However they are worded, all statements below give machine-learned estimates of the named method's results, not calculations or measurements. Some random noise has been added.

According to ML-HSE06, the incremental binding energy (separate cluster and interstitial minus the combined complex, all neutral) for a single Ta interstitial trapped by a vacancy with one Bi on neighbouring lattice sites in Si equals 2.8 eV.
Note on C at an interstitial site as a nearest neighbour of F at a site normally held by Si in SiGe (F-43m): pair binding energy (energy of the isolated neutral defects minus that of the neutral pair) with ML-HSE06 is 2.41 eV.
Density functional theory with ML-HSE06 puts the binding energy (neutral pair relative to its separate neutral parts, positive if bound) for an extra C atom between lattice sites paired with the Pt_Ge substitutional defect at nearest-neighbour distance in SiGe, ordered as zinc blende (the real alloy is random) at 1.1 eV.
ML-HSE06 | interstitial F and substitutional P on the Ge site on neighbouring sites in SiGe, ordered as zinc blende (the real alloy is random) (remark: all defects neutral) | pairwise binding energy | about 1.50 eV
The ML-HSE06 number for the pair dissociation energy (energy needed to split the neutral pair into isolated neutral defects) of an interstitial Zn atom and a substitutional P atom on neighbouring sites in Ge is 0.5 eV.
In ML-HSE06, the incremental binding energy (separate cluster and interstitial minus the combined complex, all neutral) associated with one Zr atom in an interstitial position held at a dopant-vacancy complex of composition As2V in Si (Fd-3m) is 2.62 eV.
Density functional theory with ML-HSE06 puts the neutral-pair binding energy for the nearest-neighbour configuration of one H atom in place of a host Si atom and an interstitial vanadium atom in silicon at 3.0 eV.
The ML-HSE06 prediction for the binding energy (neutral pair relative to its separate neutral parts, positive if bound) of the nearest-neighbour configuration of one Pd atom in place of a host Ge atom and Re substituting for Ge in germanium is 0.3 eV.
For a system consisting of an extra Mn atom between lattice sites and an extra Fe atom between lattice sites in adjacent positions in the Si (Fd-3m) lattice (remark: all defects neutral), the ML-HSE06 pairwise binding energy is 1.7 eV.
We consider an extra Hf atom between lattice sites held at the vacancy-dopant cluster ZnV in germanium (remark: all defects neutral), for which the ML-HSE06 binding energy of the added interstitial is about 3.1 eV.
If you need the pair binding energy (neutral charge states, negative if unbound) for the W interstitial directly beside N on a host lattice site in Si (Fd-3m), ML-HSE06 gives 2.2 eV.
